Estimates, from a fitted model

Table. ML-estimated bandgap [electron-volts].
Tm(LiTe)3 = 1.73
Ga2Cu0.8Ag0.2S4 = 2.10
Ni2NBr = 1.62
EuLu2HfSe6 = 1.10
RbPb2O2 = 2.01
C0.5B0.5 (space group Fd-3m) = 2.84
Cu2LuSbO6 (space group Fm-3m) = 2.37
GePtO4 = 2.31
Ge0.01Si2.99Fe2 (space group Pbcn) = 0.54
Cu0.8Tl0.2GaTe2 = 1.03
TlTaTe0.15S2.85 (space group Pnma) = 0.71
Ba0.05Sr0.95O = 5.49
Y3Ge2I3O7 = 3.87
K2CuBr2Cl2 = 1.84
Al0.9In0.1N = 4.96
SrMgSnO4 = 4.54
Ho4GaSbTe9 (space group Aea2) = 0.65
Hf3Sn0.9Si0.1O8 = 5.32
V2FeNi2HO9 = 1.69
Cs2NbAgO4 = 3.54
TaRbSe2S7 (space group Cmcm) = 1.75
Be0.26Mg1.74C = 1.78
InAs0.82P0.18 = 0.53
NbN0.98P0.02O (space group P21/c) = 2.09
Rb2Ce5FeH2N6O2 = 1.65
MgB6 = 1.83
CsFe2Cl5 = 3.31
Sm7YO12 = 5.02
Ho3AuS6 = 1.87
Ca7Fe3O9F5 = 2.46
Tb0.74Ca0.26MnO3 = 1.44
BH6Ge6BrO2 = 2.67